Estimated by a model fitted to DFT

MoGe2 (100) (Pnma)/BaS3 (100) (P-421m) interface by estimated r2SCAN+rVV10 (remark: this method failed a lab check: work of separation) -> work of separation 1.52 J/m²
Nb3B2 (100) (P4/mbm)/Cu (100) (Fm-3m) interface by estimated r2SCAN+rVV10 -> work of separation 3.27 J/m²